Rough figures, taken from calculations and perturbed at random

According to approximate HSE, S_P–S_P in cubic GaP has a binding energy of the complex for S_P¹⁺ + S_P¹⁺ -> (S_P-S_P)²⁺ (positive = bound) of -0.37 eV.
At the approximate HSE level, Al_B–C_N in h-BN shows a binding energy of the complex for p-type limit, EF = Ev (positive = bound) of 0.2 eV.